Estimates, from a fitted model

Columns: ML-estimated Debye temperature [K]; ML-estimated room-temperature thermal conductivity [W m⁻¹ K⁻¹]; ML-estimated volume per atom [Å³]; ML-estimated rigidity modulus [GPa]
Al₂Na₃As₃C₃S₆: 220 1.54 22.6 10.2
Zr₃Dy₇: 190 9.1 28.9 24.8
MnHg₄S₅: 150 0.86 23.6 14.9
Ta₁.₅₃Ru₀.₄₇: 310 33.8 16.86 102
NiInSb: 250 40.0 19.69 39.3
PbNbSe₂: 160 6.3 23.8 22.8
Nb₃Rh₀.₆₁Au₀.₃₉: 320 8.9 17.16 84
ScCs₂NaF₆ (space group I4/m, no. 87): 280 1.32 17.77 19.9